Compound; Symmetry; Theory; Result
C2/c Ta2O5(100) on Fm-3m Rb2Se(110); -; ML-r2SCAN+rVV10 with HSE06 band edges; valence band offset ΔEv (positive if lower in Rb2Se) -2.66 eV
SrAg7B2Pd3; No. 44; ML-r2SCAN; predicted VBM–CBM gap 0.00 eV